ML estimates for real and hypothetical materials (not simulated directly).

We ran ML-DFT-r2SCAN on SiO2–TiO2–MgO glass (81 mol% SiO2, 15 mol% TiO2, 4 mol% MgO) (remark: a learned potential made the glass) and found that its static relative permittivity is 4.95.
When La2YLu5O12 (P-1) is calculated with ML-DFT-r2SCAN, the bulk modulus B_0 is 152 GPa.
We ran ML-DFT-r2SCAN on the (001) surface of Sr2Sc2BiO6 (C2/m) and found that its surface energy γ is 0.58 J/m².
When amorphous Si79Hf17Al4 oxynitride with 50% N is calculated with ML-r²SCAN+rVV10 (remark: a learned potential made the glass), the Young's modulus (Y) is 154 GPa.
When a (10-10) slab of Cs2PdC2 (P-3m1) (from the bulk band edges) is calculated with ML-DFT-HSE06, the ionization potential (IP) is 2.33 eV.
We ran ML-DFT-r2SCAN on the neutral barium vacancy in BaAl4N7 (C2/c) (Ba-rich) and found that its defect formation enthalpy ΔH_f is 5.83 eV.
When ordered BTe0.0625Se0.9375 (Cm) (carriers: holes) is calculated with ML-HSE06 with spin-orbit coupling where it matters, averaged at 300 K, over all directions, the direction-averaged hole mass from HSE06 is 0.70 mₑ.
We ran ML-DFT-r2SCAN on RhGe on BP(001) and found that its interface energy E_int is 1.08 J/m².
We ran ML-DFT-r2SCAN on Na2BiO2(OH) (Pnma) and found that its low-frequency dielectric constant is 11.9.
When La6P2Se3S (C2/m) is calculated with ML-DFT-r2SCAN, the G is 41.7 GPa.
We ran ML-r²SCAN with HSE06's shift on amorphous In44Mg32Ga13W11 oxide (remark: a learned potential made the glass; this method failed a lab check) and found that its predicted optical band gap E_g from the Tauc plot is 3.41 eV.
We ran ML-DFT-r2SCAN on Th2Ga (I4/mcm) and found that its formation enthalpy is -0.39 eV/atom.
We ran ML-r²SCAN+rVV10 with HSE06 band edges on O on As's site in Ba4As2O (I4/mmm) (remark: further charges may be stable) and found that its (+/0) charge transition level above the VBM is 1.15 eV.
We ran ML-r²SCAN+rVV10 on a (0001) slab of CsAcTe2 (R-3m) and found that its ionization potential (IP) is 2.20 eV.
We ran ML-DFT-r2SCAN on ScIn7Sb4As4 (Pna21) and found that its direction-averaged phonon thermal conductivity of the isotopically pure crystal at 300 K from the Boltzmann transport equation with r2SCAN is 5.7 W/m-K.
When Dy2VN (P6_3/mmc) is calculated with ML-DFT-r2SCAN, the unscreened plasma frequency ω_p from the r²SCAN functional is 1.97 eV.
We ran ML-r²SCAN+rVV10 on Pb(111) on rutile-type SiO2(100) (remark: this method failed a lab check) and found that its reversible work per unit area to separate the interface into two free surfaces is 0.26 J/m².
When Ti4TaN5 (I4) is calculated with ML-DFT-r2SCAN, the intrinsic resistivity at 300 K is 24.7 μΩ cm.
We ran ML-r²SCAN+U on a learned potential's paths on magnesium vacancy migration in MgNiO2 (Pm) (ion charge: 2, path: the easiest) and found that its E_m is 1.75 eV.
When an amorphous Hf0.7P0.3O1.84N0.2/GaN stack is calculated with ML-r²SCAN with hybrid band edges (remark: a learned potential made the glass; this method failed a lab check), the conduction band discontinuity ΔE_c (positive if higher in Hf0.7P0.3O1.84N0.2) is 2.50 eV.
We ran ML-r²SCAN+rVV10 on Fm-3m NiSi2(111) on Fm-3m CaO(100) (remark: this method failed a lab check) and found that its work per unit area to separate the interface into two free surfaces is 1.07 J/m².
We ran an ML model of a learned potential on (SiO2)0.63(MgO)0.37 glass and found that its density ρ is 2.46 g/cc.
We ran an ML model of the study of adsorption in HSE06+D4 (starting from r²SCAN's structures) on a (0 1 0) slab of LiSi6N4 (Cc) and found that its H adsorption energy (HSE06+D4) is -1.10 eV.
When a (2 0 -1) slab of Sb3ScS6 (P2_1/m) is calculated with ML-DFT-r2SCAN, the surface energy γ is 0.15 J/m².
We ran ML-DFT-r2SCAN on the (110) surface of Y42Sc7Cu3Pt8 (I4mm) and found that its surface energy γ is 1.10 J/m².
We ran ML-r²SCAN+rVV10 on the Fm-3m Ir2P(100)/C2/c CaGa4O7(20-1) interface (remark: this method failed a lab check) and found that its work per unit area to separate the interface into two free surfaces is 2.04 J/m².
When Ta2IrO (P4/mmm) is calculated with ML-DFT-r2SCAN, the formation enthalpy is -1.19 eV/atom.
When largely disordered Sr on amorphous HfSiO4 is calculated with ML-DFT-r2SCAN (remark: a learned potential made the glass), the ideal work of separation with unrelaxed surfaces is 2.89 J/m².
We ran ML-DFT-r2SCAN on a neutral In vacancy in Ni8In (I4/mmm) (In-rich) and found that its defect formation enthalpy ΔH_f is 2.01 eV.
When the P4/nmm SnO(001)/Pnma Ca2Sn(001) interface is calculated with ML-r²SCAN+rVV10 with HSE06 band edges, the valence band discontinuity ΔE_v (positive if higher in SnO) is -0.57 eV.
We ran ML-r²SCAN+rVV10 on CaSc3Se4 (I4_1md) and found that its G is 48.3 GPa.
We ran ML-r²SCAN with HSE06 band edges on vanadium at the scandium position in ScNbO4 (Pnc2) (remark: further charges may be stable) and found that its (0/-) charge transition level above the VBM is 4.13 eV.